Values estimated by a neural network:

formula, space group, functional, result
Na2GeCo2S6, C2/m, ML-r²SCAN, predicted lowest direct energy gap with spin–orbit effects 1.72 eV
Pd4CuSe, Cmcm, ML-r²SCAN, N(EF) 0.557 per eV per atom